crystal, method, φBn [eV]
Bi(0001) on NaTaO3(010) (orthorhombic perovskite structure), ML-r2SCAN+rVV10 with HSE06 band edges, 1.1